Properties predicted by machine learning for possibly hypothetical materials (not simulated directly).

ML-r2SCAN meta-GGA run on tetragonal TaTc₇Ag₆Sn₃ (P4/mmm, no. 123) finished: estimated bandgap energy = 0.0 eV
ML-r2SCAN meta-GGA run on hexagonal Zr₃Ti₇In₂Pd₆ (P-6, no. 174) finished: formation energy per atom = -0.5 eV/atom
ML-r2SCAN meta-GGA run on amorphous hafnium oxide with a Cr₃Ba overlayer (remark: a learned potential made the glass) finished: work of separation W_sep without relaxation = 2.3 J/m^2
ML-r2SCAN meta-GGA run on RbKAgBi (Ama2) finished: ε_∞ (r2SCAN) = 7.4
ML-r2SCAN meta-GGA run on (311)-oriented monoclinic Ti₆Ru₆OAl surface (C2/m, no. 12) finished: work function φ = 4.2 eV
ML-r2SCAN meta-GGA run on orthorhombic EuNi₈ (Pma2, no. 28) finished: resistivity ρ at 300 K = 14 micro-ohm cm
ML-r2SCAN+rVV10 with HSE06 band edges run on tetragonal MgCdSn₂As₄ (I-4, no. 82), point defect v_As (remark: further charges may be stable) finished: ε(+/0) − E_v = 0.4 eV
ML-PBEsol+SOC run on cubic BaRhGa (P2₁3, no. 198) finished: resistivity ρ at 300 K = 62 micro-ohm cm
ML-HSE06 hybrid DFT run on rhombohedral MgSiO₃ (magnesium metasilicate) (R-3, no. 148), point defect Oᵢ (remark: further charges may be stable) finished: ε(+/0) − E_v = 1.3 eV
ML-r2SCAN+rVV10 with HSE06 band edges run on cubic scandium arsenide (100) on top of cubic potassium oxide (111) (remark: this method failed a lab check) finished: barrier height Φ_Bn = 2.6 eV
ML-r2SCAN meta-GGA run on amorphous silica with a Zn₃Pt overlayer (remark: a learned potential made the glass) finished: work of separation W_sep without relaxation = 0.3 J/m^2
ML-r2SCAN meta-GGA run on (103)-oriented tetragonal ZnAlReO₃N surface (P-4m2, no. 115) finished: surface formation energy = 1.9 J/m^2
ML-r2SCAN meta-GGA run on rhombohedral Ru₄SnIn₃ (R3, no. 146) finished: K_0 = 168 GPa
ML-r2SCAN meta-GGA run on Na3BiMg2O6 (C2/m), at 300 K finished: lattice thermal conductivity without isotope scattering = 7 W/(m K)
ML-r2SCAN meta-GGA run on trigonal U₉Mn₈CN₂₂ (P31m, no. 157) finished: orientation-averaged linear expansion coefficient α(300 K) = 8 ppm/°C
ML-r2SCAN meta-GGA run on amorphous Hf83Au12La5 oxynitride with 42% N (remark: a learned potential made the glass) finished: static relative permittivity = 24